Machine-learning estimates, not calculations

Fm-3m Ag(111) on C2/c BiVO4(11-1) was studied in estimated r²SCAN+rVV10 (remark: this method failed a lab check: work of separation), where its interfacial work of separation equals 0.7 J/m^2.

Within estimated r²SCAN+rVV10, tetragonal molybdenum disilicide (001) on a monoclinic Nb6C5(11-1) substrate is found to have an interfacial work of separation of 3.2 J/m^2.